hexagonal AsLaPt (P6_3/mmc, no. 194) / ML-DFT-r2SCAN / predicted bandgap 0.0 eV